Estimates, from a fitted model

For each compound: ML-estimated enthalpy of formation ΔH_f [eV atom⁻¹]; ML-estimated volume modulus [GPa]; ML-estimated volume per atom [Å³]
CoRuS3 | -0.57, 117, 14.93
Bi0.91Sb0.09 | 0.00, 34.4, 34.7
ZrVO4 | -3.14, 203, 10.71
Fe0.75Ga0.25Br3 | -0.79, 13.1, 30.4
Ni3As [Pm-3m] | -0.30, 176, 11.68
CdPd3C5O13 | -1.18, 44.5, 12.53
dilithium tetrachlorocuprate | -1.55, 25.9, 19.48
Br2H4O2Sr | -1.55, 25.7, 15.21